C4H3Br3N2 (space group P-1, triclinic) by ML-r²SCAN+rVV10 => electron effective mass 4.0 electron masses
RuSi (space group P2_13, cubic) by ML-r²SCAN => electron effective mass 2.10 electron masses
Ba2Fe7Br4O4F6 (space group P2_1/m, monoclinic) by ML-r²SCAN+U => electron effective mass 10.6 electron masses
Ca3MnS4 (space group Pm-3m, cubic) by ML-r²SCAN+U => electron effective mass 0.64 electron masses
thortveitite-type Cu2As2O7 by ML-r²SCAN+U => electron effective mass 4.2 electron masses
ordered SrZr0.75Ti0.25Se3 (space group Pmm2, orthorhombic) by ML-r²SCAN => electron effective mass 0.91 electron masses
CeZrV2O6 (space group R3, rhombohedral) by ML-r²SCAN+U => electron effective mass 22.2 electron masses
Cs2K4Li3Sb9O27 (space group Pbca, orthorhombic) by ML-r²SCAN => electron effective mass 0.45 electron masses
CaCo(CO3)2 (space group P21) by ML-r²SCAN+U => electron effective mass 32 electron masses
RbTlSn2O3 (space group Pnma) by ML-r²SCAN+rVV10 => electron effective mass 0.61 electron masses
Ca2LuNbO6 (space group P2_1/c, monoclinic) by ML-r²SCAN => electron effective mass 1.14 electron masses
Ra3Mg3Zn3Si2S13 (space group C2, monoclinic) by ML-r²SCAN => electron effective mass 0.38 electron masses
SrYCuTe3 (space group Cmcm, orthorhombic) by ML-r²SCAN+rVV10 => electron effective mass 0.53 electron masses
Nb(S2)(As2S6) (space group Cmce, orthorhombic) by ML-r²SCAN+rVV10 => electron effective mass 1.72 electron masses
Pb3CuSi5O14 (space group C2/c) by ML-r²SCAN => electron effective mass 29 electron masses
Li2CuVSe2S2 (space group Cmm2, orthorhombic) by ML-r²SCAN => electron effective mass 3.7 electron masses